B3 N3 Sc2 Zr8 (P-3m1, no. 164) by ML-DFT (r2SCAN) → reflectivity (633 nm) 47.9 %
Bi2 C1 Zr4 (Immm, no. 71) by ML-DFT (r2SCAN) → reflectivity (633 nm) 47.4 %
Al1 Ba1 N1 Sc2 (P4/mmm, no. 123) by ML-DFT (r2SCAN) → reflectivity (633 nm) 45.3 %
La2 Ru2 Si1 (C2/c, no. 15) by ML-DFT (r2SCAN) → reflectivity (633 nm) 55.5 %
As1 Au4 Ga18 In7 Pd5 (P2/m, no. 10) by ML-DFT (r2SCAN) → reflectivity (633 nm) 71.7 %
Cu2 La5 Sn1 (I4/mcm, no. 140) by ML-DFT (r2SCAN) → reflectivity (633 nm) 59.4 %
Co1 Mn1 Pd1 Sn1 (F-43m, no. 216) by ML-DFT (r2SCAN) → reflectivity (633 nm) 45.4 %
Ag3 Pd2 Sr1 (P6/mmm, no. 191) by ML-DFT (r2SCAN) → reflectivity (633 nm) 55.9 %
Si1 Ti2 V3 (P6₃/mmc, no. 194) by ML-DFT (r2SCAN) → reflectivity (633 nm) 58.5 %
Al1 Fe1 Hf3 Ir2 Pt2 (Amm2, no. 38) by ML-DFT (r2SCAN) → reflectivity (633 nm) 52.2 %
Sc1 Zn3 (Cmcm, no. 63) by ML-DFT (r2SCAN) → reflectivity (633 nm) 59.3 %
Ca3Rh2Se3 (Cmcm) by ML-DFT (r2SCAN) → reflectivity (633 nm) 32.6 %
Ni14 Pd8 Sc3 Si19 (P-1, no. 2) by ML-DFT (r2SCAN) → reflectivity (633 nm) 50.7 %
MnReGe2 (P4/mmm) by ML-DFT (r2SCAN) → reflectivity (633 nm) 55.6 %
Ag4 Sc1 Si1 Zn8 (P4mm, no. 99) by ML-DFT (r2SCAN) → reflectivity (633 nm) 66.5 %
Ga2 Ta2 W1 (P4/mbm, no. 127) by ML-DFT (r2SCAN) → reflectivity (633 nm) 49.9 %